# Approximate values from a learned model for known or invented materials (not simulated directly)

We ran ML-HSE06 on a learned potential's paths on V_Na migration in Ho₂Na₂B₂TeO₁₀ [P2₁/c] (ion charge: 1, path: the easiest) and found that its activation barrier for hopping is 0.7 eV.
We ran ML-r²SCAN on a learned potential's paths on O migration by the vacancy mechanism in RuO2 [Pca21] (charge: -2, path: the easiest) and found that its activation barrier for hopping is 1.4 eV.
When Feᵢ diffusion in FeCuYO₄ [P2/m] (ion charge: 3, path: the easiest) is calculated with ML-r²SCAN+U on a learned potential's paths, the activation barrier for hopping is 1.2 eV.
We ran ML-r²SCAN+rVV10 on a learned potential's paths on V_Zn migration in ZnSr₂Sb₂ [Ibam] (ion charge: 2, path: the easiest) and found that its activation barrier for hopping is 1.2 eV.
When Pt migration by the vacancy mechanism in Pt4ThBi [C2/m] (path: the easiest) is calculated with ML-r²SCAN on a learned potential's paths, the activation barrier for hopping is 1.0 eV.
When V_Zn migration in SnAl₃ZnP₅ [P1] (ion charge: 3, path: the easiest) is calculated with ML-HSE06 on a learned potential's paths, the activation barrier for hopping is 1.7 eV.
We ran ML-r²SCAN on a learned potential's paths on V_Al migration in Al₂Ta [Fm-3m] (path: the easiest) and found that its activation barrier for hopping is 0.6 eV.
When Ca migration by the interstitial mechanism in Ca2LaAl6 [P6/mmm] (path: the easiest) is calculated with ML-r²SCAN on a learned potential's paths, the activation barrier for hopping is 0.6 eV.
We ran ML-r²SCAN on a learned potential's paths on V_Si migration in AuSi₃C₄As [P3m1] (path: the easiest) and found that its activation barrier for hopping is 2.2 eV.
We ran ML-HSE06 on a learned potential's paths on S migration by the vacancy mechanism in MgS [F-43m] (charge: -2, path: the easiest) and found that its activation barrier for hopping is 1.4 eV.
We ran ML-r²SCAN on a learned potential's paths on V_O migration in Cu₆Tl₄O₅ [P31c] (ion charge: -2, path: the easiest) and found that its activation barrier for hopping is 0.7 eV.
We ran ML-r²SCAN+rVV10 on a learned potential's paths on V_Cu migration in CuLa₃SiS₇ [P6₃] (ion charge: 1, path: the easiest) and found that its activation barrier for hopping is 0.7 eV.
We ran ML-r²SCAN on a learned potential's paths on Znᵢ diffusion in Zn₃Y₃N [Fd-3m] (path: the easiest) and found that its activation barrier for hopping is 0.5 eV.
We ran ML-HSE06 on a learned potential's paths on V_Co migration in MgCo₂GeTe₄ [I-42m] (ion charge: 1, path: the easiest) and found that its activation barrier for hopping is 1.3 eV.
We ran ML-r²SCAN+rVV10 on a learned potential's paths on V_Sb migration in Sb₂S [P-3m1] (path: the easiest) and found that its activation barrier for hopping is 0.8 eV.
We ran ML-HSE06 on a learned potential's paths on V_Ag migration in AgPrSe₂ [P2₁/c] (ion charge: 1, path: the easiest) and found that its activation barrier for hopping is 0.7 eV.
We ran ML-r²SCAN on a learned potential's paths on Mg migration by the vacancy mechanism in MgGeN2 [Pna21] (charge: 2, path: the easiest) and found that its activation barrier for hopping is 0.8 eV.
We ran ML-HSE06 on a learned potential's paths on V_S migration in Zn₃Se₂S [Cc] (ion charge: 1, path: the easiest) and found that its activation barrier for hopping is 1.8 eV.
We ran ML-r²SCAN on a learned potential's paths on v_V migration in V₂SiN [P6₃/mmc] (path: the easiest) and found that its activation barrier for hopping is 2.4 eV.
We ran ML-r²SCAN on a learned potential's paths on V_La migration in lanthanum borate (LaBO₃) [Pnma] (ion charge: 3, path: the easiest) and found that its activation barrier for hopping is 3.0 eV.
When Oᵢ diffusion in NiSc₂O [Cmcm] (path: the easiest) is calculated with ML-r²SCAN on a learned potential's paths, the activation barrier for hopping is 1.4 eV.
When Srᵢ diffusion in AlSr₃K₃P₄ [P6₃mc] (path: the easiest) is calculated with ML-r²SCAN on a learned potential's paths, the activation barrier for hopping is 0.6 eV.
We ran ML-HSE06 on a learned potential's paths on Ca migration by the interstitial mechanism in Ca3In2O6 [I4/mmm] (charge: 2, path: the easiest) and found that its activation barrier for hopping is 0.5 eV.
When V_N migration in NbTi₇SN₇ [P1] (path: the easiest) is calculated with ML-r²SCAN on a learned potential's paths, the activation barrier for hopping is 3.1 eV.
When Ca migration by the vacancy mechanism in Ca2Cu3O5 [Cmmm] (charge: 2, path: the easiest) is calculated with ML-r²SCAN on a learned potential's paths, the activation barrier for hopping is 1.9 eV.
When V_Cu migration in ScCuMnS₃ [Cmcm] (ion charge: 1, path: the easiest) is calculated with ML-HSE06 on a learned potential's paths, the activation barrier for hopping is 1.0 eV.
We ran ML-HSE06 on a learned potential's paths on V_Ba migration in Sr₃Ba₃As₂P₄ [P-62m] (ion charge: 2, path: the easiest) and found that its activation barrier for hopping is 1.1 eV.
When Ge migration by the interstitial mechanism in TiGe [Pnma] (path: the easiest) is calculated with ML-r²SCAN on a learned potential's paths, the activation barrier for hopping is 0.4 eV.
We ran ML-HSE06 on a learned potential's paths on Agᵢ diffusion in GaMg₂AgS₄ [I-42m] (ion charge: 1, path: the easiest) and found that its activation barrier for hopping is 0.2 eV.
We ran ML-r²SCAN on a learned potential's paths on V_Sc migration in scandium (Sc) [P6₃/mmc] (path: the easiest) and found that its activation barrier for hopping is 0.6 eV.
We ran ML-HSE06 on a learned potential's paths on V_Co migration in Co₃GeO [Pnma] (ion charge: 2, path: the easiest) and found that its activation barrier for hopping is 1.2 eV.
We ran ML-r²SCAN+rVV10 on a learned potential's paths on V_Te migration in ordered ZnTe₀.₆Se₀.₄ [P-4m2] (ion charge: 2, path: the easiest) and found that its activation barrier for hopping is 1.6 eV.